# Neural-network predictions for possibly hypothetical materials (not calculations)

Ir3AlCo4 (I4/mmm) by ML-r²SCAN → bulk modulus 233 GPa